Estimates, from a fitted model

# ML-estimated maximum zone-centre phonon frequency [cm^-1]; ML-estimated total thermal conductivity [W/(m K)]
BaNi2S3 371 1.60
K5LaHg3Br14 215 0.338
BaGd2FeO5 705 1.69
SrSc3SbF14 630 1.35
NaGe2Ti4O11 886 2.14
Tb6MnTe2 171 1.31
Er2CuSn4Te12 194 0.60
LaNaIn3S6 331 0.98
NaSi2GeO6 1111 4.35
Na3SbPt3S9 391 1.88
Mg0.8Ag0.2 259 97
Cs2Si2Te (#164) 475 0.87
F2 1108 2.33
K2P2Pt 498 1.61
Gd2Si2Sb2Pd3 308 5.9
Mn2PNF6 1056 1.60
Pr2GaAs3 235 1.54
GdAg4H4N7 2309 1.26
DyFeS3 363 1.67
ZrNbN3 768 7.7
Zr4AlN3 535 10.5
Nb3C2 656 32.1
Li4Dy3As4 342 2.64
AgBi(TaSe3)2 241 0.88
BaSe6 252 0.67
Sc6N5 517 31.1
Ca3Zn6(NO6)2 1039 1.57
CaY2Fe2O7 682 3.98
AlN0.14P0.86 586 10.3
Nb0.981B1.95P0.05 822 76
SrZnI4 (#88) 181 0.56
Re2As5 304 7.5